a-ZnO-SrO-ZrO2 (27 mol% SrO and 5 mol% ZrO2, balance ZnO)
functional: ML-r²SCAN with HSE06's shift
remark: a learned potential made the glass; this method failed a lab check
estimated Tauc gap: 2.83 eV

amorphous Y36Hf32Al32 oxynitride with 32% N
functional: ML-r²SCAN with HSE06's shift
remark: a learned potential made the glass; this method failed a lab check
estimated Tauc gap: 3.87 eV

amorphous MgO-doped Y2O3 (7.7 mol% MgO)
functional: ML-r²SCAN with HSE06's shift
remark: a learned potential made the glass; this method failed a lab check
estimated Tauc gap: 5.14 eV

a-Al2O3-SiO2-ZnO (20 mol% SiO2 and 13.3 mol% ZnO, balance Al2O3)
functional: ML-r²SCAN with HSE06's shift
remark: a learned potential made the glass; this method failed a lab check
estimated Tauc gap: 5.17 eV

amorphous As11Te62S21Se6
functional: ML-r²SCAN with HSE06's shift
remark: a learned potential made the glass; this method failed a lab check
estimated Tauc gap: 0.65 eV

amorphous Nb13Si6Te66Se15
functional: ML-r²SCAN with HSE06's shift
remark: a learned potential made the glass; this method failed a lab check
estimated Tauc gap: 0.79 eV

a-Si0.62Al0.32Hf0.06O1.12N0.48
functional: ML-r²SCAN with HSE06's shift
remark: a learned potential made the glass; this method failed a lab check
estimated Tauc gap: 4.96 eV

a-Si0.71La0.29O0.51N0.9
functional: ML-r²SCAN with HSE06's shift
remark: a learned potential made the glass; this method failed a lab check
estimated Tauc gap: 4.21 eV

a-As0.1Te0.5S0.4
functional: ML-r²SCAN with HSE06's shift
remark: a learned potential made the glass; this method failed a lab check
estimated Tauc gap: 0.72 eV

amorphous Zr78Y22 oxynitride with 42% N
functional: ML-r²SCAN with HSE06's shift
remark: a learned potential made the glass; this method failed a lab check
estimated Tauc gap: 3.16 eV

a-Ge45Te30Sb13Se12
functional: ML-r²SCAN with HSE06's shift
remark: a learned potential made the glass; this method failed a lab check
estimated Tauc gap: 0.40 eV

a-Al32As26Ge22Se20
functional: ML-r²SCAN with HSE06's shift
remark: a learned potential made the glass; this method failed a lab check
estimated Tauc gap: 1.42 eV

a-Te71Ga19Se10
functional: ML-r²SCAN with HSE06's shift
remark: a learned potential made the glass; this method failed a lab check
estimated Tauc gap: 0.66 eV

a-SiO2-Li2O (26.6 mol% Li2O, balance SiO2)
functional: ML-r²SCAN with HSE06's shift
remark: a learned potential made the glass; this method failed a lab check
estimated Tauc gap: 6.65 eV

a-Si39Se33Te28
functional: ML-r²SCAN with HSE06's shift
remark: a learned potential made the glass; this method failed a lab check
estimated Tauc gap: 1.73 eV

amorphous Ta2O5/MgO-doped Al2O3 (13.3 mol% Ta2O5 and 9.5 mol% MgO)
functional: ML-r²SCAN with HSE06's shift
remark: a learned potential made the glass; this method failed a lab check
estimated Tauc gap: 5.20 eV

a-ZrO2-La2O3 (29 mol% La2O3, balance ZrO2)
functional: ML-r²SCAN with HSE06's shift
remark: a learned potential made the glass; this method failed a lab check
estimated Tauc gap: 5.21 eV

a-Na2O-Bi2O3 (39 mol% Bi2O3, balance Na2O)
functional: ML-r²SCAN with HSE06's shift
remark: a learned potential made the glass; this method failed a lab check
estimated Tauc gap: 2.94 eV

amorphous B85Mg11Cu4 oxide
functional: ML-r²SCAN with HSE06's shift
remark: a learned potential made the glass; this method failed a lab check
estimated Tauc gap: 5.75 eV

a-Si0.88Ca0.12O0.86N0.68
functional: ML-r²SCAN with HSE06's shift
remark: a learned potential made the glass; this method failed a lab check
estimated Tauc gap: 5.23 eV

a-Si0.91Al0.09O0.9N0.71
functional: ML-r²SCAN with HSE06's shift
remark: a learned potential made the glass; this method failed a lab check
estimated Tauc gap: 5.30 eV

a-Sb49As27S20Se4
functional: ML-r²SCAN with HSE06's shift
remark: a learned potential made the glass; this method failed a lab check
estimated Tauc gap: 0.44 eV

a-Sb48B30Te18As4
functional: ML-r²SCAN with HSE06's shift
remark: a learned potential made the glass; this method failed a lab check
estimated Tauc gap: 0.62 eV

amorphous Al61Ti29Si10 oxide
functional: ML-r²SCAN with HSE06's shift
remark: a learned potential made the glass; this method failed a lab check
estimated Tauc gap: 4.36 eV

a-Zr0.7Si0.17Ge0.13O2
functional: ML-r²SCAN with HSE06's shift
remark: a learned potential made the glass; this method failed a lab check
estimated Tauc gap: 5.29 eV

a-Bi2O3-SiO2-Nb2O5 (33.3 mol% SiO2 and 15.8 mol% Nb2O5, balance Bi2O3)
functional: ML-r²SCAN with HSE06's shift
remark: a learned potential made the glass; this method failed a lab check
estimated Tauc gap: 3.74 eV

amorphous Ni61Mg33Si6 oxide
functional: ML-r²SCAN with HSE06's shift
remark: a learned potential made the glass; this method failed a lab check
estimated Tauc gap: 4.08 eV

a-Sc2O3-La2O3-CaO (36.1 mol% CaO and 21.3 mol% La2O3, balance Sc2O3)
functional: ML-r²SCAN with HSE06's shift
remark: a learned potential made the glass; this method failed a lab check
estimated Tauc gap: 5.21 eV

a-Ge34Te25S23Se18
functional: ML-r²SCAN with HSE06's shift
remark: a learned potential made the glass; this method failed a lab check
estimated Tauc gap: 1.01 eV

a-B2O3-SiO2-Y2O3 (39.1 mol% B2O3 and 5.8 mol% Y2O3, balance SiO2)
functional: ML-r²SCAN with HSE06's shift
remark: a learned potential made the glass; this method failed a lab check
estimated Tauc gap: 7.11 eV

a-SiO2-P2O5-B2O3-ZrO2 (23.8 mol% ZrO2, 18.5 mol% P2O5 and 13.9 mol% B2O3, balance SiO2)
functional: ML-r²SCAN with HSE06's shift
remark: a learned potential made the glass; this method failed a lab check
estimated Tauc gap: 5.99 eV

a-Te81P14W5
functional: ML-r²SCAN with HSE06's shift
remark: a learned potential made the glass; this method failed a lab check
estimated Tauc gap: 0.56 eV